None of the values below was calculated or measured; each is a machine-learned estimate of what the named method would yield. Some random noise has been added.

With exchange and correlation described by ML-predicted HSE06 hybrid DFT, the binding energy of the added interstitial for the As3V cluster in diamond-cubic Ge (Fd-3m) with interstitial S attached (remark: all defects neutral) is about 1.5 eV.
ML-predicted HSE06 hybrid DFT puts the complex binding energy for neutral defects (positive if bound) for the (Ag<sub>Al</sub>–W<sub>i</sub>) defect complex in corundum (Al<sub>2</sub>O<sub>3</sub>) at 7.01 eV.
Estimated segregation energy per atom (most stable interface position minus a position inside the semiconductor) for VIr3 on SiGe(110) with Sc at an interstitial site at the interface (remark: an idealized interface) (ML-predicted r2SCAN meta-GGA): -2.4 eV.
Going by ML-predicted r2SCAN meta-GGA, the bulk-to-interface segregation energy for Na at an interstitial site in the interfacial region of Mg/Si(110) (remark: an idealized interface) should be -0.8 eV.
In this work, the pairing energy (positive means attraction) for neutral pair from neutral constituents for a Zn_Si-Cl_O pair in sinoite (disilicon dinitride oxide) at the ML-predicted HSE06 hybrid DFT level is 6.91 eV.
We consider C49-TiSi2 on SiGe(110) with the Na interstitial at the interface (remark: an idealized interface), for which the ML-predicted r2SCAN meta-GGA segregation energy (minimum dopant energy over interface sites minus its energy within the semiconductor) is -1.5 eV.
Note that the ML-predicted r2SCAN meta-GGA impurity-modified work of separation for an overlayer of Os(0001) on β-gallia-type Ga2O3(100) with Si at a dose of 1.4e15 cm^-2 at the buried interface (remark: not checked against measurements) is 0.0 J m-2.
The ML-predicted r2SCAN meta-GGA data give the film-substrate work of separation (including relaxation, with the impurity remaining on the surface where it is more stable) for Ni(111) on baddeleyite-type ZrO2(111) with Cl impurities at 5.1e14 cm⁻² trapped beneath the film (remark: not checked against measurements) as 0.1 J m-2.
Estimated interfacial work of separation (both surfaces relaxed, impurity retained by the one that binds it more strongly) for Au(111)/SrF2(111) with B at 1/4 monolayer coverage between film and substrate (remark: this method failed a lab check: a work of adhesion's change between two substrates) (ML-predicted r²SCAN+rVV10): 0.7 J m-2.
The ML-predicted r2SCAN meta-GGA result for the dopant segregation energy (best interface site relative to the semiconductor interior, negative if the interface is preferred) of N on a host lattice site placed at the Cr3Ga-on-Si(111) interface (remark: an idealized interface) is -2.55 eV.
When Ni2Si(210) covered first with a sheet density of 4.0e14 S atoms per cm² and then with Au(111) (remark: not checked against measurements) is treated with ML-predicted r2SCAN meta-GGA, the film-substrate work of separation (including relaxation, with the impurity remaining on the surface where it is more stable) is 0.8 J m-2.
